Surrogate-model predictions

compound  functional  remark  result
Fm-3m TbTe (100)/Cmcm YSi (001) interface  ML-r2SCAN+rVV10  -  separation work 1 J m-2
Im-3m Li(110) on Fm-3m MnO(100)  ML-r2SCAN+rVV10  this method failed a lab check: work of separation  separation work 1.37 J m-2
P63/mmc Hf(10-10) on Pnma Ca2Sn(001)  ML-r2SCAN+rVV10  this method failed a lab check: work of separation  separation work 1.77 J m-2
Fm-3m ScSe (100)/Fm-3m NdSb (100) interface  ML-r2SCAN+rVV10  -  separation work 0.81 J m-2
P63/mmc Mg (0001)/Cmcm VB (010) interface  ML-r2SCAN+rVV10  -  separation work 2.73 J m-2
Cd (0001) bonded to LaGaO3 (010)  ML-r2SCAN+rVV10  this method failed a lab check: a work of adhesion's change between two substrates  ideal work of separation (W_sep) 1.26 J m-2
I4/mcm Mo2B(001) on Aem2 Bi2TeO5(100)  ML-r2SCAN+rVV10  this method failed a lab check: work of separation  separation work 2.89 J m-2
P6/mmm La10Si8O3 (10-10)/Pm-3m SrMnO3 (111) interface  ML-r2SCAN+rVV10  this method failed a lab check: work of separation  separation work 2.78 J m-2
P63/mcm Ti5Si3 (10-10)/P42/nmc ZrO2 (100) interface  ML-r2SCAN+rVV10  this method failed a lab check: work of separation  separation work 2.87 J m-2
C2/m TaSb2 (10-1)/P21/c MoO2 (10-1) interface  ML-r2SCAN+rVV10  -  separation work 1.08 J m-2
I41md NbP (001)/I-42m Ag2BaGeS4 (100) interface  ML-r2SCAN+rVV10  this method failed a lab check: work of separation  separation work 2.23 J m-2
Pm-3m ScPd3 (100)/Fm-3m PbTe (100) interface  ML-r2SCAN+rVV10  this method failed a lab check: work of separation  separation work 1.79 J m-2